Machine-learning estimates, not calculations

- monoclinic ZrO2 [P21/c], interstitial C next to interstitial vanadium (V, which isn't a vacancy): estimated hybrid DFT (HSE06) complex binding energy for C_i⁻ + vanadium_i⁺ ⇌ (C_i-vanadium_i)⁰ (energy cost of separating the pair) 1.81 eV